Estimates, from a fitted model

Columns: ML-estimated band gap [eV]; ML-estimated bulk modulus [GPa]; ML-estimated Debye temperature [K]; ML-estimated formation energy [eV/atom]
Cs0.75K0.25Nb3O12F4: 3.1 23 240 -1.9
CsMnS$_{4}$As [Pnma]: 2.0 19 180 -0.75
La3AlS0.24Te5.76 [Cmc21]: 1.3 43 190 -1.5
Li$_{0.98}$Na$_{0.02}$NbIn$_{0.0024}$O$_{3}$: 3.9 120 530 -2.8
RbInSn2Se6: 1.8 20 160 -0.68
InGaHg$_{5}$S$_{8}$: 1.8 45 170 -0.42
Li$_{0.9}$Na$_{0.1}$LaC$_{2}$O$_{6}$: 6.6 76 440 -2.4
ZrSnO3: 2.7 27 300 -2.8